Surrogate-model predictions

Task: estimate the ML-r2SCAN+rVV10 result for P2_13 FeSi(100)/Fm-3m PbS(100).
Answer: work of separation 1.9 J m-2